Machine-learning estimates, not calculations

ML-predicted r2SCAN+rVV10 predicts that LaNi$_{2}$(110) (Fd$\bar{3}$m)/RbSmSe$_{2}$(10$\bar{1}$4) (R$\bar{3}$m) (remark: this method failed a lab check: work of separation) has a work of separation W$_{sep}$ of 1.12 J/m2. ML-predicted r2SCAN+rVV10 predicts that Fm-3m Rb2S(110) on P-3m1 MgCl2(0001) has a work of separation W$_{sep}$ of 0.2 J/m2. ML-predicted r2SCAN+rVV10 predicts that Ga(010)/Nb$_{2}$O$_{5}$(100) (remark: this method failed a lab check: a work of adhesion's change between two substrates) has a work of separation W$_{sep}$ of 0.74 J/m2. ML-predicted r2SCAN+rVV10 gives NiAs(10$\bar{1}$1) (P6$_{3}$/mmc)/NaLuS$_{2}$(0001) (R$\bar{3}$m) (remark: this method failed a lab check: work of separation) a work of separation W$_{sep}$ of 0.69 J/m2. ML-predicted r2SCAN+rVV10 predicts that Zr$_{9}$S$_{2}$(001) (I4$_{1}$/amd)/YSb(100) (Fm$\bar{3}$m) has a work of separation W$_{sep}$ of 1.88 J/m2. ML-predicted r2SCAN+rVV10 gives TlBiTe$_{2}$(0001) (R$\bar{3}$m)/GaTe(20$\bar{1}$) (C2/m) a work of separation W$_{sep}$ of 0.19 J/m2. ML-predicted r2SCAN+rVV10 gives Ta$_{3}$B$_{2}$(100) (P4/mbm)/Ta$_{4}$AlC$_{3}$(0001) (P6$_{3}$/mmc) a work of separation W$_{sep}$ of 4.97 J/m2. ML-predicted r2SCAN+rVV10 predicts that PdSb$_{2}$(110) (Pa$\bar{3}$)/Pt$_{6}$Si$_{5}$(001) (P2$_{1}$/m) has a work of separation W$_{sep}$ of 2.38 J/m2. ML-predicted r2SCAN+rVV10 gives Gd$_{2}$BiO$_{2}$(103) (I4/mmm)/NiAl(110) (Pm$\bar{3}$m) a work of separation W$_{sep}$ of 1.42 J/m2. ML-predicted r2SCAN+rVV10 gives MgSiN$_{2}$(010) (Pna2$_{1}$)/ZnGeN$_{2}$(010) (Pna2$_{1}$) a work of separation W$_{sep}$ of 4.35 J/m2. ML-predicted r2SCAN+rVV10 predicts that Cu$_{3}$Sn(001) (Pmmn)/PtS(101) (P4$_{2}$/mmc) (remark: this method failed a lab check: work of separation) has a work of separation W$_{sep}$ of 1.54 J/m2. ML-predicted r2SCAN+rVV10 gives DyH$_{2}$(110) (Fm$\bar{3}$m)/Ta(110) (Im$\bar{3}$m) a work of separation W$_{sep}$ of 2.43 J/m2. ML-predicted r2SCAN+rVV10 predicts that CoSi(100) (P2$_{1}$3)/SrCuAs(10$\bar{1}$2) (P6$_{3}$/mmc) (remark: this method failed a lab check: work of separation) has a work of separation W$_{sep}$ of 1.78 J/m2. ML-predicted r2SCAN+rVV10 predicts that Pnma PtSi(101) on Pm-3m RbAu(110) (remark: this method failed a lab check: work of separation) has a work of separation W$_{sep}$ of 1.27 J/m2. ML-predicted r2SCAN+rVV10 predicts that NaCl(100) (Fm$\bar{3}$m)/LiC(011) (Immm) has a work of separation W$_{sep}$ of 0.29 J/m2. ML-predicted r2SCAN+rVV10 predicts that Ru$_{5}$Si$_{3}$(110) (Pbam)/PtSb(10$\bar{1}$0) (P6$_{3}$/mmc) has a work of separation W$_{sep}$ of 2.72 J/m2.